# Estimates from a network trained on simulations for possibly hypothetical materials (not calculations)

Calculations on Ba3WN4 (Pmn2_1) with ML-DFT-r2SCAN yield a largest shear component of the piezoelectric strain tensor of 66 pC/N.

Calculations on Ag2Ga2SeS3 (C2) with ML-r2SCAN+rVV10 and r2SCAN yield a largest shear component of the piezoelectric strain tensor of 14.3 pC/N.

With ML-r2SCAN and HSE06, we obtain for CaSrCu2O4 (Amm2) a largest shear component of the piezoelectric strain tensor of 10.0 pC/N.

With ML-DFT-r2SCAN, we obtain for Sr4Zn3F14 (P-62m) a largest shear component of the piezoelectric strain tensor of 16.7 pC/N.